Surrogate-model predictions

{"formula": "P21/c Pt5Se4(001) on Pnma La2TiO5(100)", "xc": "ML-estimated r2SCAN+rVV10", "remark": "this method failed a lab check: work of separation", "separation work [J m⁻²]": 0.92}
{"formula": "calcium titanate (100)/lanthanum chromite (100) junction", "xc": "ML-estimated r2SCAN+rVV10", "separation work [J m⁻²]": 3.03}
{"formula": "TiRu(100)/iron carbide (110) junction", "xc": "ML-estimated r2SCAN+rVV10", "separation work [J m⁻²]": 4.54}
{"formula": "Fm-3m PtIn2(111) on Pm-3m MgPd(110)", "xc": "ML-estimated r2SCAN+rVV10", "separation work [J m⁻²]": 1.76}
{"formula": "magnesium antimonate (100)/barium hexafluoronickelate(IV) (11-20) junction", "xc": "ML-estimated r2SCAN+rVV10", "separation work [J m⁻²]": 0.45}
{"formula": "RuAl(110) on MgWO4(010) (wolframite structure)", "xc": "ML-estimated r2SCAN+rVV10", "remark": "this method failed a lab check: a work of adhesion's change between two substrates", "ideal work of separation (W_sep) [J m⁻²]": 0.94}
{"formula": "tungsten monoboride (110) covered by strontium(001)", "xc": "ML-estimated r2SCAN+rVV10", "remark": "this method has passed no lab check, and failed one on pairs that react", "ideal work of separation (W_sep) [J m⁻²]": 1.94}
{"formula": "I4/mmm TaNi2(112) on I4/mcm Ta2Ni(211)", "xc": "ML-estimated r2SCAN+rVV10", "separation work [J m⁻²]": 5.3}
{"formula": "calcium fluoride (111)/Bi2Te2S(0001) junction", "xc": "ML-estimated r2SCAN+rVV10", "separation work [J m⁻²]": 0.22}
{"formula": "LuIr2(111)/hafnium digermanide (010) junction", "xc": "ML-estimated r2SCAN+rVV10", "separation work [J m⁻²]": 3.94}
{"formula": "lead chlorofluoride (001)/potassium nitrate (11-20) junction", "xc": "ML-estimated r2SCAN+rVV10", "separation work [J m⁻²]": 0.3}
{"formula": "PtSb(10-10)/thallium iodide (001) junction", "xc": "ML-estimated r2SCAN+rVV10", "remark": "this method failed a lab check: work of separation", "separation work [J m⁻²]": 0.37}